amorphous SiO2/HfO2 interface modified by an oxide layer of 75 at.% Ho and 25 at.% Pr on a cation basis
functional: ML-DFT-r2SCAN
remark: a learned potential made the glass; this method failed a lab check; the HfO2 is largely crystalline
threshold shift: -0.417 V

Ga3 Ru1 Sc2(001) (#141)
functional: ML-DFT-r2SCAN
work function: 3.63 eV

Pnma BaCl2(101) on Imma SiB3(100), fit 2
functional: ML-r2SCAN+rVV10 with HSE06 band edges
valence offset (film less substrate): -3.05 eV

Al4 As3 N1 (#215), neutral Vac(Al) center, Al-rich chemical potentials
functional: ML-DFT-r2SCAN
formation energy: 3.81 eV

Ca3 Hg1 Pt8(0001) (#160)
functional: ML-DFT-r2SCAN
work function: 3.73 eV

Ag3 Rb1 Te2 (#2)
functional: ML-r2SCAN+rVV10
predicted band gap: 0.57 eV

LuTl on amorphous HfO2
functional: ML-DFT-r2SCAN
remark: a learned potential made the glass; this method failed a lab check
effective work function: 3.31 eV

Co1 La2 Pd1 (#63)
functional: ML-DFT-r2SCAN
shear modulus: 17.2 GPa

As3 Mo1 O12 Tl1(01-12) (#148)
functional: ML-DFT-r2SCAN
ionization potential: 8.33 eV

SnS2 (P-3m1), Pt on Sn's site
functional: ML-DFT-HSE06
remark: further charges may be stable
transition level above valence band (0/-1): 2.14 eV

crystalline Co on amorphous HfO2
functional: ML-DFT-r2SCAN
remark: a learned potential made the glass; this method failed a lab check
effective work function: 4.46 eV

melt-quenched amorphous GeAsTeSe (atomic ratio Ge:As:Te:Se = 22:45:21:12)
functional: ML-r2SCAN+D3
remark: a learned potential made the glass
formation energy: 0.06 eV/atom

monolayer BiOCl on Ni(100)
functional: ML-r2SCAN+rVV10
unrelaxed work of separation: 0.72 J/m²

Bi1 Rh3 S6 (#163)
functional: ML-DFT-HSE06
predicted band gap: 1.02 eV

V2CH(10-17) (#166)
functional: ML-DFT-r2SCAN
work function: 3.97 eV

Si2 Sr1 Zr1 (#143)
functional: ML-DFT-r2SCAN
plasma frequency: 2.09 eV

BaWO3F2 (P21)
functional: ML-DFT-r2SCAN
formation energy: -3.12 eV per atom

melt-quenched amorphous Si–Sc–O (27.6 at.% Si, 6.9 at.% Sc and 65.5 at.% O)
functional: ML-r2SCAN+rVV10
remark: a learned potential made the glass
density: 2.48 g/cm³

Ag1 Li1 Mg1 S2 Se2 Sn1 (#5)
functional: ML-DFT-r2SCAN
bulk modulus: 43.3 GPa

Ir2 La6 Se3 Te1(001) (#12)
functional: ML-r2SCAN+rVV10
work function: 3.96 eV

SnS2 monolayer in contact with Ga(010)
functional: ML-r2SCAN+rVV10
unrelaxed work of separation: 5.67 J/m²

Mg3MoN4 (P63mc), (11-20) surface
functional: ML-DFT-r2SCAN
ionization potential: 4.83 eV

PdS2 monolayer in contact with Mo(111)
functional: ML-r2SCAN+rVV10 with HSE06 band edges
remark: this method failed a lab check
electron barrier: 1.27 eV

melt-quenched amorphous LaSbTeSe (atomic ratio La:Sb:Te:Se = 4:26:59:11)
functional: ML-r2SCAN+rVV10
remark: a learned potential made the glass
Young's modulus: 21.3 GPa